Estimated by a model fitted to DFT

ML-HSE06 gives a Sc–vacancy defect pair (Sc_Zr–V_Zr) in monoclinic zirconium(IV) oxide a complex binding energy (energy released on pairing) for Sc_Zr′ + V_Zr′′′′ -> (Sc_Zr–V_Zr)′′′′′ of -0.57 eV.
ML-estimated HSE06 gives a B–Cd defect pair (B_Hf–Cd_Hf) in monoclinic hafnium(IV) oxide a complex binding energy (energy released on pairing) for neutral pair from neutral constituents of 1.32 eV.
ML-HSE06 predicts that Mg on Si's site next to P on Si's site in 3C-SiC (F-43m) has a complex binding energy (energy released on pairing) for neutral pair from neutral constituents of 2.27 eV.
ML-estimated HSE06 predicts that a Ca–Lu defect pair (Ca_Ga–Lu_Ga) in monoclinic gallium sesquioxide has a complex binding energy (energy released on pairing) for Ca_Ga• + Lu_Ga× -> (Ca_Ga–Lu_Ga)• of 0.18 eV.
ML-predicted HSE06 predicts that a Sr–Zn defect pair (Sr_Ga–Zn_Ga) in wurtzite gallium mononitride (P63mc, no. 186) has a complex binding energy (energy released on pairing) for Sr_Ga× + Zn_Ga× -> (Sr_Ga–Zn_Ga)× of 0.72 eV.
ML-HSE06 gives a Hf–P defect pair (Hf_Ga–P_Zn) in indium gallium zinc oxide (P2/m, no. 10) (chemically ordered alloy) a complex binding energy (energy released on pairing) for p-type limit, E_F = E_v of -0.64 eV.
ML-predicted HSE06 gives a Na–C defect pair (Na_Si–C_i) in beta-trisilicon tetranitride a complex binding energy (energy released on pairing) for Na_Si′′ + C_i× -> (Na_Si–C_i)′′ of 2.51 eV.
estimated HSE06 gives interstitial F next to interstitial O in alpha-quartz SiO2 (P3221) a complex binding energy (energy released on pairing) for neutral pair from neutral constituents of 1.91 eV.
ML-predicted HSE06 gives a Pt–Ni defect pair (Pt_Si–Ni_i) in diamond cubic elemental silicon a complex binding energy (energy released on pairing) for E_F = E_v + E_g/2 of 0.53 eV.
estimated HSE06 predicts that Cl on P's site next to interstitial O in zinc-blende GaP (F-43m) has a complex binding energy (energy released on pairing) for Cl_P•• + O_i× -> (Cl_P–O_i)•• of 0.29 eV.
ML-estimated HSE06 gives an In–Zn defect pair (In_Hf–Zn_Zr) in hafnium zirconate (Pc, no. 7) (chemically ordered alloy) a complex binding energy (energy released on pairing) for In_Hf× + Zn_Zr• -> (In_Hf–Zn_Zr)• of 0.75 eV.
ML-estimated HSE06 gives a S–Si defect pair (S_O–Si_O) in alpha-aluminum(III) oxide a complex binding energy (energy released on pairing) for S_O× + Si_O′′ -> (S_O–Si_O)′′ of 0.74 eV.